These calculated values have been blurred a little, so none is exact.

The table lists the approximate r2SCAN+rVV10 with HSE06 band edges valence-band offset (Ca3AsN minus SiC2N4) for Ca3AsN(100) (Pnma) on a SiC2N4(110) (Pn-3m) substrate as 1.96 eV.
For the phosphorus dopant replacing silicon at film site 2, next to 4 Co and 2 Si atoms, in sample 1 of an amorphous Co0.50Si0.50 contact to silicon, the approximate HSE06 + spin-orbit coupling energy of segregation from the bulk is about -0.62 eV.
Note that the approximate r2SCAN+rVV10 with HSE06 band edges Schottky barrier height for electrons for Fm-3m HfC(100) on I4/mmm Rb2HgO2(001) (remark: this method failed a lab check: a barrier's change between two metals on one substrate) is 2.70 eV.
For an Al(110) contact to ML BiOI, we find the approximate r2SCAN+rVV10 unrelaxed W_sep to be 0.48 J/m².
Approximate r²SCAN lowest total energy found for defects 3.73 Å apart minus that of the nearest pair in the +2 charge state for a pair made of Ge replacing Ga and O replacing N (Ge_Ga–O_N) in wurtzite gallium mononitride: about -0.5 eV.
Applied to Bi_As or Bi_P at the In0.5Ga0.5P/GaAs(001) interface (0.78×10¹⁴ per cm²), approximate r²SCAN gives the E_seg (relative to bulk GaAs) as -0.01 eV.
This section concerns P on Si's site next to interstitial H in Si2N2O (Cmc21) (remark: some electrons of P_Si–H_i(-4) may be the host's own; P_Si–H_i(-4) may not be converged; the host may rearrange around P_Si–H_i(-4)), whose transition level ε(-4/-2) measured down from the CBM in approximate HSE06 is 0.03 eV.
Estimated GB segregation free energy for Hf-doped hcp-Co at 600 K (approximate r²SCAN): -0.6 eV.
Applied to Na as an interstitial at the interface of Si0.5Ge0.5 on Si(111) (1.95×10¹⁴ per cm²) (remark: the alloy is an ordered stand-in), approximate HSE06 gives the E_seg (relative to bulk Si0.5Ge0.5) as -0.04 eV.
Result for Al_i diffusion in β-trisilicon tetranitride (+3 charge state), approximate HSE06 level, migration barrier along [0 0 1]: 0.27 eV.
Question: For the Sn-terminated Zr2SnC(0001) (211 MAX type)/Cu(001) interface, what is the work of separation in approximate r2SCAN+rVV10? Answer: about 2.3 J/m².
For reference, the approximate r²SCAN energy to move the impurity from the main interface site to the Ga site in the fourth atomic layer of GaSb for substitutional Cd on the Ga site at the InAs/GaSb(001) interface (1.33×10¹⁴ per cm²) is 0.0 eV.
Applied to a selenium divacancy (Va_Se–Va_Se) in 2H-tungsten(IV) selenide, approximate r²SCAN gives the lowest total energy found for defects 4.68 Å apart minus that of the nearest pair in the 0 charge state as about 0.82 eV.
The short answer is that the approximate HSE06 energy barrier for three-dimensional migration for Si_i diffusion in zincblende gallium(III) antimonide (neutral) is 0.49 eV.
If approximate r2SCAN+rVV10 is used for CdCl2(0001) (R-3m) deposited on CaMoO4(112) (I41/a), the resulting work of separation is 0.24 J/m².
The approximate HSE06 data give the binding energy Eb (energy cost of separating the pair) for neutral defects for a pair made of Si replacing Y and a H interstitial defect (Si_Y–H_i) in cubic yttrium(III) oxide (Ia-3, cubic) as 3.5 eV.
